Surrogate-model predictions

Task: estimate the ML-estimated r2SCAN+rVV10 result for Cmcm ScSi(001) on Fm-3m Ac(111).
Answer: work of separation 1.8 J m⁻²